Machine-learning estimates, not calculations

HfO2, interstitial Si atoms in the +2 charge state, monoclinic
functional: ML-estimated r2SCAN
kinetic barrier to long-range diffusion: 2.7 eV

4H-SiC, B substituting for C next to Cl in place of one Si atom
functional: ML-HSE06
remark: shallow levels aren't counted
(0/-1) level measured from the valence band maximum: 2.76 eV

sapphire (Al2O3), nearest-neighbor pair of a Fe_i interstitial and iron substituting for aluminum
functional: ML-predicted HSE06
binding energy (positive if they attract) (Fe_Al(-1) + Fe_i(0) → Fe_Al–Fe_i(-1)): 0.89 eV

C (Fd-3m), O on C's site next to interstitial Cr
functional: ML-estimated HSE06
binding energy of the neutral pair: 5.52 eV